ML-r2SCAN+rVV10 predicts that amorphous Si59Y30Al11 oxynitride with 23% N (remark: a learned potential made the glass) has a density of 3.55 g/cm3.
ML-r2SCAN+rVV10 gives amorphous Ge27Te54Se19 (remark: a learned potential made the glass) a density of 5.10 g/cm3.
ML-r2SCAN+rVV10 gives amorphous Sn36In33Ga31 oxide (remark: a learned potential made the glass) a density of 6.36 g/cm3.
ML-r2SCAN+rVV10 predicts that hafnium silicon yttrium oxide glass (Hf0.78Si0.12Y0.1O1.95) (remark: a learned potential made the glass) has a density of 8.25 g/cm3.
ML-DFT (r2SCAN) gives glassy Co-Ni-Zr-Ta (13 at.% Ni, 7 at.% Zr and 6 at.% Ta, balance Co) (remark: a learned potential made the glass) a density of 9.49 g/cm3.
ML-DFT (r2SCAN) gives amorphous Zr56N18Pd18Ti8 (remark: a learned potential made the glass) a density of 7.16 g/cm3.
ML-r2SCAN+rVV10 predicts that tungsten silicon tin oxide glass (Si/(W+Si+Sn) = 0.34, Sn/(W+Si+Sn) = 0.23) (remark: a learned potential made the glass) has a density of 4.67 g/cm3.
ML-r2SCAN+rVV10 gives aluminum hafnium tantalum oxide glass (Hf/(Al+Hf+Ta) = 0.29, Ta/(Al+Hf+Ta) = 0.14) (remark: a learned potential made the glass) a density of 6.22 g/cm3.